Estimated by a model fitted to DFT

We ran ML-r2SCAN+rVV10 on the hexagonal Cd (10-10)/rhombohedral Y2C (10-14) interface and found that its work per unit area to separate the interface into two free surfaces is 1.84 J/m^2.